At the ML-HSE06 + spin-orbit coupling level, an InAs₁₋ₓPₓ (x = 0.0625)/InₓGa₁₋ₓSb (x = 0.3125) heterostructure, pseudomorphic on In₀.₆₂₅Al₀.₃₇₅As(001) (remark: this method failed a lab check) shows an electron barrier from the first layer into the second of 0.84 eV.